Approximate values: calculated results with some random noise added.

With the approximate HSE06 hybrid DFT functional, the metastable Ec − ε(−2/−3) for the C-O pair (C_Al–O_i) in sapphire (Al2O3) works out to 3.1 eV.
Evaluating the metastable Ec − ε(0/−1) for the B-O pair (B_Si–O_N) in Si2N2O (Cmc21, orthorhombic) with approximate HSE06 hybrid DFT gives 0.09 eV.
According to approximate HSE06 hybrid DFT, the metastable Ec − ε(−1/−2) for C at the Al position (C_Al) in α-Al2O3 (R-3c, rhombohedral) equals 2.73 eV.
Modelling the Ta-N pair (Ta_Hf–N_i) in monoclinic HfO2 (P21/c, monoclinic) (remark: Ta_Hf–N_i can rearrange into a lower defect) with approximate HSE06 hybrid DFT, one finds that the metastable Ec − ε(+1/0) is 3.49 eV.
The approximate HSE06 hybrid DFT functional places the metastable Ec − ε(+1/0) for the Te-vacancy pair (Te_As–V_As) in zinc-blende AlAs (F-43m, cubic) (remark: Te_As–v_As can rearrange into a lower defect) at 1.3 eV.
